La6Zn4CuSi9NiRh13 in Cmm2 | ML-r²SCAN | shear modulus G 65 GPa
Hf2TiSe6 in P1 | ML-r²SCAN+D4 | shear modulus G 21.0 GPa
Mn3Sn in Pmmn | ML-r²SCAN+rVV10 | shear modulus G 48.5 GPa
AcTcGe3 in Pm-3n | ML-r²SCAN | shear modulus G 38.2 GPa
As2Mn3Be14 in R-3m | ML-r²SCAN | shear modulus G 114 GPa
CaTe2O7 in Imma | ML-r²SCAN | shear modulus G 72 GPa
Pd8CuAg5Hg2 in I4/mmm | ML-r²SCAN | shear modulus G 39.6 GPa
Sc4Mo5C9 in P-6m2 | ML-r²SCAN | shear modulus G 156 GPa
Y4IrRuO10 in Imm2 | ML-r²SCAN+rVV10 | shear modulus G 76 GPa
Cu2WMoO8 in P63 | ML-r²SCAN | shear modulus G 38.8 GPa
WSeS in P-6m2 | ML-r²SCAN+rVV10 | shear modulus G 40.5 GPa
HfRu3 in Pm-3m | ML-GGA-PBEsol | shear modulus G 105 GPa
TiVN3 in P-4m2 | ML-r²SCAN+rVV10 | shear modulus G 72 GPa
Cs2Pt(OH)6 in P-3 | ML-r²SCAN+rVV10 | shear modulus G 14.4 GPa
TmHfLa2In4 in P4mm | ML-r²SCAN | shear modulus G 26.4 GPa
Ho7Sb3Se6 in P6_3/mmc | ML-r²SCAN | shear modulus G 35.5 GPa